1. CuRhTiS₄ (space group Cmce): ML-r2SCAN plasma frequency 0.29 eV
2. C₂H₂₀CdN₆O₁₂S₂ (space group P1̄), hydrogen vacancy (VH): ML-HSE06 (remark: further charges may be stable) transition level above valence band (+1/0) 0.97 eV
3. BaGa2Cu16O12 (space group Pna21): ML-r²SCAN+U (remark: without LO-TO splitting) highest zone-center phonon 718 cm⁻¹
4. In0.4375Ga0.5625As0.5625P0.4375/Al0.3125Ga0.6875P on InP(001): ML-HSE06 + spin-orbit coupling (remark: this method failed a lab check) hole barrier from the first layer into the second 0.12 eV